Machine-learning estimates, not calculations

We ran ML-hybrid DFT (HSE06) on a nitrogen–beryllium defect pair (N_Si–Be_i) in 4H-SiC (remark: shallow levels aren't counted) and found that its (+/0) level's depth below the conduction band minimum is 0.64 eV.
We ran ML-predicted hybrid DFT (HSE06) on an arsenic–oxygen defect pair (As_O–O_i) in cubic In2O3 (remark: shallow levels aren't counted) and found that its (5+/3+) level's depth below the conduction band minimum is 1.85 eV.
We ran ML-estimated hybrid DFT (HSE06) on Al on Si's site next to Y on Si's site in α-quartz SiO2 [P3221] (remark: shallow levels aren't counted) and found that its (0/-) level's depth below the conduction band minimum is 5.89 eV.
We ran estimated hybrid DFT (HSE06) on a carbon–hydrogen defect pair (C_O–H_i) in rutile TiO2 [P4_2/mnm] (remark: shallow levels aren't counted) and found that its (7+/5+) level's depth below the conduction band minimum is 1.4 eV.
We ran ML-hybrid DFT (HSE06) on a manganese–vacancy defect pair (Mn_Al–V_O) in sapphire (Al2O3) (remark: shallow levels aren't counted) and found that its (2+/+) level's depth below the conduction band minimum is 5.78 eV.
We ran ML-hybrid DFT (HSE06) on a magnesium–titanium defect pair (Mg_Si–Ti_Si) in sinoite (Si2N2O) (remark: shallow levels aren't counted) and found that its (0/-) level's depth below the conduction band minimum is 5.06 eV.